1. trigonal RbErHgCl₆ (No. 149): ML-HSE06 (remark: 4f levels left out) predicted band gap 4.28 eV
2. orthorhombic CaYGaO₄ (No. 62): ML-HSE06 predicted band gap 5.32 eV
3. rhombohedral Cs₂PuTa₃O₁₂ (No. 166): ML-HSE06 predicted band gap 2.59 eV
4. rhombohedral Sr₃LaP₃ (No. 161): ML-HSE06 with spin-orbit coupling predicted band gap 1.52 eV
5. monoclinic K₂NaAlAs₂ (No. 12): ML-GW (G0W0@r²SCAN) predicted band gap 2.04 eV
6. orthorhombic LiLaSiO₄ (lithium lanthanum orthosilicate) (No. 60): ML-HSE06 predicted band gap 6.44 eV
7. triclinic Ba₃LiAl₂CuO₁₂ (No. 1): ML-HSE06 predicted band gap 2.54 eV
8. orthorhombic CaSc₇V₇O₂₈(SO₄) (No. 23): ML-HSE06 predicted band gap 4.32 eV
9. orthorhombic ordered BaNaCeTe₂.₆₂₅S₀.₃₇₅ (No. 63): ML-HSE06 predicted band gap 2.01 eV
10. monoclinic Ga₂AlAsTe₃ (No. 8): ML-G0W0 with spin-orbit coupling predicted band gap 1.00 eV
11. SrB3N3F2 (P-3): ML-GW (G0W0@r²SCAN) predicted band gap 7.33 eV
12. Cd3ReO6 (P21/c): ML-HSE06 predicted band gap 0.97 eV
13. triclinic MgTaO₃ (No. 2): ML-DD-r²SCANH predicted band gap 2.02 eV
14. monoclinic LuYMgSnO₆ (No. 4): ML-HSE06 predicted band gap 5.76 eV
15. monoclinic CsFe₂I₈ (No. 12): ML-HSE06 predicted band gap 0.69 eV
16. rhombohedral Ca₃Mn₄N₅ (No. 148): ML-HSE06 predicted band gap 0.59 eV
17. CsGa3Al4I16 (P2): ML-HSE06 predicted band gap 3.83 eV
18. Tm7Al2Ni3S15 (P-31m): ML-HSE06 with spin-orbit coupling (remark: 4f levels left out) predicted band gap 1.05 eV
19. monoclinic C₇H₄AgBrO₃ (No. 14): ML-HSE06 predicted band gap 3.43 eV
20. tetragonal Ag₄ZrSe₄ (No. 121): ML-HSE06 predicted band gap 2.06 eV
21. cubic CsGe (No. 218): ML-HSE06 predicted band gap 1.89 eV
22. As4Te3S3 (R3m): ML-HSE06+D3 predicted band gap 0.75 eV
23. monoclinic LiB₅O₇(OH)₂ (No. 14): ML-HSE06 predicted band gap 8.02 eV
24. orthorhombic BaRaLa₄H₁₆ (No. 71): ML-HSE06 predicted band gap 1.67 eV
25. monoclinic Cs₄HBr₂Cl (No. 10): ML-HSE06 predicted band gap 4.30 eV
26. Hf3Pt2CuInSn2 (Imm2): ML-HSE06 predicted band gap 0.73 eV
27. triclinic C₁₆H₁₈CdN₁₂O₂Se₂ (No. 2): ML-HSE06 predicted band gap 3.94 eV
28. orthorhombic Rb₃TaS₄ (No. 62): ML-HSE06 predicted band gap 3.83 eV
29. tetragonal B₅H₉ (pentaborane) (No. 107): ML-DD-RSH-CAM with spin-orbit coupling predicted band gap 9.16 eV
30. Ti3ZrN (Cmcm): ML-HSE06 predicted band gap 0.00 eV
31. monoclinic CoPbNb₂O₈ (No. 8): ML-HSE06 predicted band gap 1.59 eV
32. monoclinic PuP₂O₇ (No. 14): ML-HSE06 predicted band gap 3.32 eV